| formula | space group | functional | plasma frequency [eV] |
|---|---|---|---|
| Sc$_{8}$NP$_{3}$Se$_{4}$ | R$\bar{3}$m | ML-r2SCAN | 3.40 |